These calculated values have been blurred a little, so none is exact.

The approximate r2SCAN value of the migration barrier (within the (0 0 1) plane) for Ge migration by the vacancy mechanism in Ti (P63/mmc, hcp, on Ti's site, paired with a vacancy of Ti) is about 0.96 eV.
In this work, the migration barrier (within the (0 0 1) plane) for As migration by the interstitial mechanism in La2O3 (P-3m1, hexagonal, charge +3) (remark: The lowest form's or the saddle's largest moves, in the smaller cell and then in HSE06, add up to over 0.8 Å, so HSE06's value is less sure) at the approximate r2SCAN level is about 2.15 eV.
Question: For F migration by the interstitial mechanism in La2O3 (P-3m1, hexagonal, charge -1), what is the migration barrier (within the (0 0 1) plane) in approximate r2SCAN? Answer: about 0.95 eV.
We report the approximate r2SCAN migration barrier (in all three dimensions) for N hopping between interstitial positions in rhombohedral AlLaO₃ (q=-1) as 1.22 eV.
For reference, the approximate HSE06 migration barrier (in all three dimensions) for Ta migration by the interstitial mechanism in GaP (F-43m, zinc-blende, charge 0, unpaired electrons: 1) (remark: The search reached its limit of time before it had tried every likely hop, so a lower path is likelier than usual; If the spin changes on the way, to 3 unpaired electrons, the barrier in r2SCAN could be as low as 1.66 eV; If the spin changes on the way, to 3 unpaired electrons, the barrier in HSE06 could be as low as 1.70 eV) is about 2.35 eV.
In the approximate HSE06 description of Mg hopping between interstitial positions in 4H-SiC (q=+2), the migration barrier (within the (0 0 1) plane) is 2.37 eV.
Approximate r2SCAN predicts the migration barrier (in all three dimensions) for C hopping between interstitial positions in diamond-cubic Si (q=0) to be 0.83 eV.
The predicted migration barrier (in all three dimensions) for Ru migration by the interstitial mechanism in BAs (F-43m, zinc-blende, charge 0, unpaired electrons: 2), using approximate r2SCAN, is about 2.03 eV.
Method: approximate r2SCAN; property: migration barrier (within the (0 0 1) plane); structure: Al migration by the interstitial mechanism in MoS2 (P63/mmc, bulk 2H, charge +1); value: 1.6 eV.
Within approximate r2SCAN, the migration barrier (along [0 0 1]) for Hf hopping between interstitial positions in corundum Al₂O₃ (q=+2) comes to about 3.0 eV.
